Rough figures, taken from calculations and perturbed at random

| Crystal | Space group | Case | Method | Remark | Result |
|---|---|---|---|---|---|
| rutile TiO2 | - | Zn atom at an interstitial site in charge state +2 | approximate r2SCAN | - | kinetic barrier to long-range diffusion (along [0 0 1]) 0.1 eV |
| GeO2 | P3121 | F on O moving with a neighbouring V_O [+1], α-quartz | approximate r2SCAN | - | rate-limiting migration barrier (in all three dimensions) 3.8 eV |
| Si2N2O | Cmc21 | vanadium migration by the interstitial mechanism, orthorhombic, charge +2, unpaired electrons: 3 | approximate r2SCAN | - | energy barrier for migration along [0 0 1] 0.75 eV |
| ZnS | - | Ga(i) in charge state +1, zinc-blende | approximate r2SCAN | - | migration enthalpy (in all three dimensions) 0.2 eV |
| SnO2 | P42/mnm | S migration by the interstitial mechanism, rutile, charge +2 | approximate HSE06 | - | rate-limiting migration barrier (along [0 0 1]) 1.3 eV |
| AlN | P63mc | S migration by the interstitial mechanism, wurtzite, charge 0 | approximate r2SCAN | - | migration energy (in all three dimensions) 0.97 eV |
| Y3Al5O12 | - | Zn on interstitial sites carrying total charge +2, garnet | approximate HSE06 | - | activation energy for migration (in all three dimensions) 0.75 eV |
| Cu2O | Pn-3m | Si interstitial in charge state 0, cuprite | approximate r2SCAN | The search reached its limit of time before it had tried every likely hop, so a lower path is likelier than usual; The lowest form's or the saddle's largest moves, in the smaller cell and then in HSE06, add up to over 0.8 Å, so HSE06's value is less sure | rate-limiting migration barrier (in all three dimensions) 2.16 eV |
| β-Ga2O3 | - | -2 state of Hf on the Ga site paired with a Ga vacancy | approximate r2SCAN | r2SCAN's barrier changed by -0.35 eV from the smaller supercell to the larger, so it may not be converged in the cell's size | long-range migration barrier (along [0 1 0]) 2.32 eV |
| SiC | F-43m | B_int with charge +1, 3C | approximate r2SCAN | The lowest form's or the saddle's largest moves, in the smaller cell and then in HSE06, add up to over 0.8 Å, so HSE06's value is less sure | migration barrier (in all three dimensions) 0.88 eV |
| germanium | - | P on the Ge site paired with a Ge vacancy [-2], unpaired electrons: 1 | approximate HSE06 | At the lowest form or the saddle a carrier is only weakly bound, and spreads over much of the supercell | diffusion barrier (in all three dimensions) 1.04 eV |
| Al2O3 | C2/m | vacancy-mediated Y_Al (V_Al partner) in charge state -3, θ-phase | approximate r2SCAN | - | kinetic barrier to long-range diffusion (along [0 1 0]) 3.39 eV |
| zinc-blende AlAs | - | Zn_i with charge 0 | approximate r2SCAN | - | kinetic barrier to long-range diffusion (in all three dimensions) 1.59 eV |
| ZnTe | F-43m | calcium hopping via vacancies, zinc-blende, on Zn's site, paired with a vacancy of Zn, charge -2 | approximate r2SCAN | - | hopping barrier for long-range diffusion (in all three dimensions) 1.85 eV |
| CdTe | F-43m | migration of interstitial F, zinc-blende, charge -1 | approximate r2SCAN | - | migration barrier (in all three dimensions) 1.3 eV |
| In2O3 | Ia-3 | vacancy-assisted La on In sites (with V_In) with charge -3, bixbyite | approximate r2SCAN | - | migration barrier (in all three dimensions) 2.29 eV |
| Si | Fd-3m | nitrogen migration by the interstitial mechanism, diamond-cubic, charge -1 | approximate HSE06 | - | migration barrier (in all three dimensions) 0.01 eV |
| SnO | P4/nmm | C migration by the vacancy mechanism, tetragonal, on O's site, paired with a vacancy of O, charge 0 | approximate HSE06 | - | migration barrier (within the (0 0 1) plane) 1.37 eV |
| ZnO | P63mc | Au interstitial in the +1 charge state, wurtzite | approximate r2SCAN | - | long-range migration barrier (in all three dimensions) 0.81 eV |
| Sc2O3 | Ia-3 | B in interstitial configuration in charge state +3, bixbyite | approximate r2SCAN | - | long-range migration barrier (in all three dimensions) 2.5 eV |
| InP | F-43m | interstitial boron diffusion, zinc-blende, charge +1 | approximate r2SCAN | - | migration energy (in all three dimensions) 0.98 eV |
| ZrO2 | - | Au in interstitial configuration with charge -1, monoclinic | approximate r2SCAN | The r2SCAN search in 96 sites also met a path whose top is at only about 1.3 eV | rate-limiting migration barrier (within the (1 0 0) plane) 1.6 eV |